a-Ge0.25As0.04Te0.14Se0.57 / ML-r2SCAN+rVV10 (remark: a learned potential made the glass) / formation energy per atom (E_form) -0.13 eV/atom
a-Ga0.55Si0.45O1.725 / ML-r2SCAN+rVV10 (remark: a learned potential made the glass) / formation energy per atom (E_form) -2.42 eV/atom
a-ZnZrWOx (Zn:Zr:W = 57:37:6) / ML-r2SCAN+rVV10 (remark: a learned potential made the glass) / formation energy per atom (E_form) -2.56 eV/atom
amorphous Sn24Ge37Se39 / ML-r2SCAN+rVV10 (remark: a learned potential made the glass) / formation energy per atom (E_form) -0.12 eV/atom